Surrogate-model predictions

Q: What does ML-HSE06 give for interstitial Al diffusion in SiGe (F-43m) (ordered zinc-blende, charge +3)?
A: The migration barrier is 0.9 eV.

Task: estimate the ML-HSE06 result for Sb occupying one Al site with one Cd atom in place of a host Al atom as its nearest neighbour in zinc-blende AlAs.
Answer: stabilization energy of the pair in Cd_Al(-1) + Sb_Al(+1) → Cd_Al–Sb_Al(0) 0.39 eV

Q: What does ML-estimated HSE06 give for C on O's site next to P on O's site in C-type Sc2O3 (remark: shallow levels aren't counted)?
A: The +3/+1 level relative to the VBM is 3 eV.

Task: estimate the estimated HSE06 result for a complex of Al at a W site and a vacant W site in 2H-WS2 (P63/mmc) (remark: shallow levels aren't counted).
Answer: -1/-2 ionization level above the VBM 0.56 eV

Q: What does ML-predicted HSE06 give for F on O's site next to Zn on Mg's site in rock-salt MgO?
A: The energy released by the reaction F_O(+1) + Zn_Mg(-1) → F_O–Zn_Mg(0) is 0.99 eV.

Q: What does estimated HSE06 give for the O_Si-Ti_Si pair in 4H-SiC (remark: shallow levels aren't counted)?
A: The transition level above valence band (0/-1) is 2.72 eV.

Task: estimate the surrogate HSE06 result for the S-on-N substitution adjacent to one Ga atom in place of a host B atom in cubic BN.
Answer: defect-pair binding energy for Ga_B(0) + S_N(+1) → Ga_B–S_N(+1) -0.44 eV

Q: What does ML-predicted r2SCAN give for S interstitial with charge +2 in diamond?
A: The energy barrier for diffusion (excluding formation) is 2.27 eV.

Q: What does ML-predicted HSE06 give for substitutional Re on the Hf site as a nearest neighbour of W occupying one Hf site in monoclinic HfO2?
A: The E_B (neutral) is 0.13 eV.

Task: estimate the estimated HSE06 result for the Cl_O-Sn_Al pair in α-Al2O3 (remark: shallow levels aren't counted).
Answer: transition level above valence band (+2/0) 5.12 eV

Task: estimate the surrogate HSE06 result for a nearest-neighbor pair of an extra, interstitial Mn atom and Ag in place of one Sn atom in rutile SnO2 (P42/mnm) (remark: shallow levels aren't counted).
Answer: distance of the +3/+2 level below the conduction band 2.78 eV

Q: What does ML-predicted r2SCAN give for interstitial Ar atoms [-2] in hafnon, HfSiO4?
A: The migration enthalpy is 0.57 eV.

Q: What does ML-predicted HSE06 give for the V_As-Ni_i pair in zinc-blende GaAs?
A: The binding energy (positive if they attract) (between neutral defects) is 1.24 eV.

Task: estimate the ML-predicted HSE06 result for Zn occupying one Si site adjacent to B at a site normally held by Si in α-quartz SiO2 (P3221).
Answer: binding energy with pair and constituents neutral 1.55 eV

Q: What does surrogate HSE06 give for Sb on Si's site next to interstitial Cu in Si-I (remark: shallow levels aren't counted)?
A: The ε(+2/+1) above the valence band maximum is 0.63 eV.

Task: estimate the ML-r2SCAN result for the -3 state of Re substituting Zr and migrating via a Zr vacancy in ZrO2 (P21/c) (monoclinic).
Answer: hopping barrier for long-range diffusion 3.33 eV

Task: estimate the surrogate HSE06 result for the Sc_Ga-W_Ga complex in wurtzite GaN.
Answer: energy released by the reaction Sc_Ga(0) + W_Ga(+3) → Sc_Ga–W_Ga(+3) 0.08 eV

Task: estimate the ML-HSE06 result for a single W atom replacing Hf adjacent to Al substituting for Hf in HfZrO4 (Pc) (an ordered alloy).
Answer: stabilization energy of the pair in Al_Hf(0) + W_Hf(+2) → Al_Hf–W_Hf(+2) 0.36 eV

Task: estimate the estimated HSE06 result for Al at a site normally held by W paired with one F atom in an interstitial position at nearest-neighbour distance in 2H-WSe2.
Answer: binding energy with the Fermi level at the conduction band's bottom -1.03 eV

Q: What does ML-predicted HSE06 give for a nearest-neighbor pair of tungsten substituting for indium and a molybdenum atom occupying an indium site in bixbyite In2O3 (Ia-3) (remark: shallow levels aren't counted)?
A: The thermodynamic charge transition level (+5/+4) from the valence band is 1.34 eV.

Task: estimate the estimated r2SCAN result for the S_F–V_F complex [+2] in CaF2 (Fm-3m) (fluorite-type).
Answer: rate-limiting migration barrier 1.7 eV

Task: estimate the ML-HSE06 result for the In-on-Mo substitution with Cl substituting for S as its nearest neighbour in 2H-MoS2 (remark: shallow levels aren't counted).
Answer: transition level above valence band (0/-1) 0.01 eV

Q: What does ML-predicted HSE06 give for the Fe_Al-Ti_Al pair in wurtzite AlN (P63mc) (remark: shallow levels aren't counted)?
A: The -1/-2 thermodynamic level below the CBM is 0.13 eV.

Task: estimate the ML-HSE06 result for a single Sn vacancy and the Si_O substitutional defect on neighbouring sites in alpha-SnO.
Answer: binding energy (positive if they attract) (Fermi level at the conduction band's bottom) 2.4 eV

Q: What does estimated HSE06 give for As on the Ge sublattice immediately neighbouring substitutional Li on the Ge site in rutile GeO2 (P42/mnm)?
A: The binding energy when E_F lies at the conduction band's bottom is 1.19 eV.

Q: What does ML-estimated HSE06 give for P occupying one O site directly beside Si occupying one Ga site in β-Ga2O3 (remark: shallow levels aren't counted)?
A: The +6/+4 thermodynamic level (from VBM) is 1.34 eV.

Q: What does surrogate HSE06 give for the nearest-neighbour pair of Ni substituting for Cu and N substituting for O in cuprite Cu2O?
A: The reaction energy gain for N_O(0) + Ni_Cu(+1) → N_O–Ni_Cu(+1) is 0.44 eV.

Q: What does surrogate HSE06 give for Ca substituting for In paired with S replacing an As atom in In0.5Ga0.5As, with In and Ga in alternate (001) planes (the real alloy is mostly random)?
A: The binding energy (positive if they attract) (between neutral defects) is 1.3 eV.

Q: What does ML-estimated HSE06 give for a complex of substitutional Al on the In sublattice and Re replacing an In atom in crystalline InGaZnO4, with Ga and Zn ordered in rows?
A: The binding energy of the pair in charge state +3 is 0.14 eV.

Task: estimate the estimated r²SCAN result for vanadium migration by the interstitial mechanism in Y2O3 (Ia-3) (bixbyite, charge 0).
Answer: migration barrier 1.54 eV

Q: What does ML-HSE06 give for a nearest-neighbor pair of a manganese atom at an interstitial site and gallium replacing a germanium atom in diamond-cubic Ge (Fd-3m) (remark: shallow levels aren't counted)?
A: The +1/0 ionization level above the VBM is 0.55 eV.